# Surrogate-model predictions for materials that may not exist (not calculations)

With ML-r²SCAN with HSE06 band edges, we obtain for a Se-for-Sb substitution (Se_Sb) in arsenopyrite-type rhodium diantimonide (optimal growth conditions for forming the defect) (remark: further charges may be stable) a formation energy ΔE_f with the Fermi level at the center of the bandgap of 0.41 eV.
Calculations on CuSn2Sb3 (I-42m, No. 121) with ML-r2SCAN yield a plasma frequency ω_p of 1.11 eV.